According to ML-r²SCAN+rVV10, P4/mmm TiAl(110) on Fm-3m NiSi2(110) (remark: this method failed a lab check) has an interfacial work of separation of 3.0 J m-2.
At the ML-HSE06 level, Cu₃Se₂S (P6₃/mmc) shows a predicted band gap of 0.0 eV.